Formula	Space group	System	Theory	Remark	Result
K₀.₅Ag₀.₅Nb₀.₇₅Sb₀.₂₅O₃/Sr₀.₅Ba₀.₅TiO₃ heterojunction, (001) orientation, at the in-plane lattice constant of NdScO₃	-	-	an ML model of a dielectric-dependent hybrid+SOC	this method failed a lab check	band offset VBM(K₀.₅Ag₀.₅Nb₀.₇₅Sb₀.₂₅O₃) − VBM(Ba₀.₅Sr₀.₅TiO₃) -0.2 eV
SbO₂ (312̄)	C2/m, monoclinic	from the bulk band edges	ML-HSE06	-	valence band maximum below the vacuum level 7.3 eV
NaNbV2O8	Pnma	-	ML-r²SCAN	-	m_h 6 m_0
monolayer MoS2 on TiN(100)	-	-	ML-r²SCAN+rVV10 with HSE06 band edges	this method failed a lab check	electron barrier height 0.1 eV